Estimated by a model fitted to DFT

At the ML-predicted r2SCAN+rVV10 level, the LaOBr (001) (matlockite type)/Os (0001) interface (remark: this method failed a lab check: a work of adhesion's change between two substrates) shows an ideal work of separation (W<sub>sep</sub>) of 0.58 J/m².

At the ML-predicted r2SCAN+rVV10 level, a film of YSe (100) on NbRh<sub>3</sub> (100) shows a separation work of 2.92 J/m².

According to ML-predicted r2SCAN+rVV10, a film of Pd (111) on Ag (110) has a separation work of 2.76 J/m².

According to ML-predicted r2SCAN+rVV10, a film of TiC (100) on ZrMo<sub>2</sub> (110) has a separation work of 3.6 J/m².

At the ML-predicted r2SCAN+rVV10 level, the MoB (112) (α-MoB type)/Ca (001) interface (remark: this method has passed no lab check, and failed one on pairs that react) shows an ideal work of separation (W<sub>sep</sub>) of 2.41 J/m².

At the ML-predicted r2SCAN+rVV10 level, P63/mmc Zr(10-11) on Pm-3m Ti3AlN(110) shows a separation work of 4 J/m².

At the ML-predicted r2SCAN+rVV10 level, a film of LaZn<sub>5</sub> (11-21) on MgF<sub>2</sub> (110) (remark: this method failed a lab check: work of separation) shows a separation work of 0.66 J/m².

According to ML-predicted r2SCAN+rVV10, P63/mmc Pt2B(0001) on P42/mnm TaO2(100) has a separation work of 1.54 J/m².

According to ML-predicted r2SCAN+rVV10, Cmcm HfSi2(001) on Pnma Ni2Ge(100) has a separation work of 3.23 J/m².

At the ML-predicted r2SCAN+rVV10 level, a film of tetragonal BaTiO<sub>3</sub> (110) on CuInSe<sub>2</sub> (103) shows a separation work of 0.72 J/m².

According to ML-predicted r2SCAN+rVV10, a film of AlP (100) on GaP (100) has a separation work of 2.37 J/m².

According to ML-predicted r2SCAN+rVV10, a film of TmMg (100) on NiGe (101) has a separation work of 3.35 J/m².

According to ML-predicted r2SCAN+rVV10, the NaCl (110) (rock salt type)/K (110) interface (remark: this method failed a lab check: a work of adhesion's change between two substrates) has an ideal work of separation (W<sub>sep</sub>) of 0.36 J/m².

According to ML-predicted r2SCAN+rVV10, a film of MoP<sub>2</sub> (010) on LaMg<sub>2</sub> (100) has a separation work of 2.59 J/m².

At the ML-predicted r2SCAN+rVV10 level, the InTaO<sub>4</sub> (010) (wolframite type)/Cu (111) interface (remark: this method failed a lab check: a work of adhesion's change between two substrates) shows an ideal work of separation (W<sub>sep</sub>) of 1.38 J/m².

According to ML-predicted r2SCAN+rVV10, P63/mmc MoS2(0001) on I-42d CaGeN2(100) has a separation work of 0.76 J/m².